{"formula": "amorphous 75.8SiO2·13.7MgO·5.3Ta2O5·5.3ZrO2", "xc": "ML-r2SCAN with HSE06's shift", "remark": "a learned potential made the glass; this method failed a lab check", "predicted optical gap E_opt from Tauc extrapolation [eV]": 5.54}
{"formula": "K2MgSiTe4", "sg": "No. 7", "case": "carriers: holes", "xc": "ML-HSE06 with spin-orbit coupling where it matters, averaged at 300 K, over all directions", "avg. m_h* at the HSE06 level [m₀]": 0.86}
{"formula": "Fm-3m YB12(100) on I-42d CuAlTe2(001)", "xc": "ML-r2SCAN+rVV10 with HSE06 band edges", "remark": "this method failed a lab check", "Schottky barrier to the conduction band [eV]": 1.71}
{"formula": "Yb10Al3Bi3", "sg": "No. 189", "case": "(10-10) slab", "xc": "ML-r²SCAN", "E_surf [J/m^2]": 0.84}
{"formula": "BaMn2(PO4)2", "sg": "P21/c", "xc": "ML-HSE06", "high-frequency relative permittivity": 2.74}
{"formula": "TmGaSi", "sg": "No. 109", "case": "(112) slab", "xc": "ML-RPBE", "energy of nitrogen adsorption with the revised Perdew–Burke–Ernzerhof (RPBE) functional [eV]": -0.53}
{"formula": "Hg0.375Cd0.125Mg0.5Te/Hg0.375Cd0.625Se0.5625Te0.4375 heterostructure (substrate: CdTe(001))", "xc": "ML-HSE06 with spin–orbit coupling", "remark": "this method failed a lab check", "conduction-band edge of Hg0.375Cd0.625Se0.5625Te0.4375 above that of Hg0.375Cd0.125Mg0.5Te [eV]": -0.79}
{"formula": "Sc4Te3S2", "sg": "No. 12", "xc": "ML-r²SCAN", "free-carrier plasma frequency [eV]": 2.46}
{"formula": "ordered Ba0.5Sr0.5AgTeF", "sg": "No. 99", "xc": "ML-r²SCAN", "effective mass of holes [m₀]": 0.69}
{"formula": "β-Al0.75Ga1.25O3/β-Al1.25Ga0.75O3 on β-Ga2O3(001)", "xc": "an ML model of a dielectric-dependent hybrid with spin–orbit coupling", "remark": "this method failed a lab check", "conduction-band edge of β-Al1.25Ga0.75O3 above that of β-Al0.75Ga1.25O3 [eV]": 0.46}
{"formula": "Mg2CdZn2Te5", "sg": "I-4m2", "case": "Fe on Zn's site", "xc": "ML-r2SCAN+rVV10 with HSE06 band edges", "remark": "further charges may be stable", "acceptor ionization energy (0/−) [eV]": 1.98}
{"formula": "Nb6Br13F", "sg": "No. 9", "case": "(010) slab", "xc": "ML-r2SCAN+rVV10", "E_vac − E_VBM [eV]": 5.30}